Surrogate-model predictions

orthorhombic platinum monogermanide (001) on a trigonal dititanium oxide (10-10) substrate / ML-estimated r2SCAN+rVV10 / work of separation 3.9 J/m²